Estimated by a model fitted to DFT

| formula | symmetry | case | functional | result |
|---|---|---|---|---|
| 2H-S₂W | - | Ni-Ge pair (Ni_W–Ge_W) | estimated HSE | binding energy Eb (energy cost of separating the pair) for (Ge_W-Ni_W)⁰ formed from Ge_W⁰ + Ni_W⁰ 0.07 eV |
| monoclinic HfO₂ | P2₁/c, monoclinic | Fe-Be pair (Fe_Hf–Be_Hf) | ML-predicted HSE | binding energy Eb (energy cost of separating the pair) for (Be_Hf-Fe_Hf)²⁻ formed from Be_Hf¹⁻ + Fe_Hf¹⁻ 0.42 eV |